ML-r2SCAN+rVV10 gives Sr2FeAlO6(110) [#225] a surface energy of 1.51 J/m2.